Crystal & Space group & Case & Method & Work function [eV] \\
\hline
orthorhombic BaCu$_{2}$Se$_{3}$ & No. 63 & (021) surface plane & ML-r2SCAN+rVV10 & 4.84 \\
orthorhombic Ti$_{2}$Nb$_{3}$B$_{6}$ & No. 65 & (001) surface plane & ML-r2SCAN & 3.73 \\